# Properties predicted by machine learning for known or invented materials (not simulated directly)

crystal & space group & functional & onset of direct absorption at 1 per μm [eV] \\
\hline
Co$_3$O$_6$Y & No. 194 & ML-r²SCAN+U shifted to the HSE06 gap & 3.91 \\
Sn3IAsS & P21/m & ML-r²SCAN+rVV10 shifted to the HSE06 gap & 1.19 \\
F$_7$Hg$_3$Tl & No. 12 & ML-r²SCAN shifted to the HSE06 gap & 3.42 \\
AgLi$_2$O$_4$P & No. 121 & ML-r²SCAN shifted to the HSE06 gap & 5.12 \\
NaCd4Ge5O14(OH) & P-1 & ML-r²SCAN shifted to the HSE06 gap & 4.20 \\
Ba$_4$Hf$_3$O$_{12}$Ti & No. 131 & ML-r²SCAN shifted to the HSE06 gap & 4.16 \\
Br$_9$InRb$_{18}$Se$_6$ & No. 140 & ML-r²SCAN+rVV10 shifted to the HSE06 gap & 2.87 \\
MgBr2 & P-3m1 & ML-r²SCAN+U+rVV10 shifted to the HSE06 gap & 5.77 \\
Ag$_2$Cd$_3$Se$_6$Si & No. 18 & ML-r²SCAN+rVV10 shifted to the HSE06 gap & 1.72 \\
C$_7$H$_6$S$_4$ & No. 14 & ML-r²SCAN+rVV10 shifted to the HSE06 gap & 2.99 \\
Cu$_2$In$_2$O$_3$S$_3$Sn & No. 148 & ML-r²SCAN shifted to the HSE06 gap & 1.11 \\
BiISr$_2$ & No. 15 & ML-r²SCAN+rVV10 shifted to the HSE06 gap & 1.62 \\